Estimates, from a fitted model

# ML-estimated ΔH_f [eV/atom]; ML-estimated atomic volume [Å³]; ML-estimated heat conductivity [W m⁻¹ K⁻¹]
Co2AgGe, 0.03 13.1 24.5
Li3FeI6 [C2/c, no. 15], -0.99 32 0.86
BiS0.1Se0.9I, -0.36 32 0.59
SiRu2S6, -0.65 16.6 11.1
ScFeN2, -1.13 11.1 20.7
NaLiO, -1.74 11.0 6.3
NaGd, 0.07 36 19.5
SrNi5, -0.09 14.5 35.6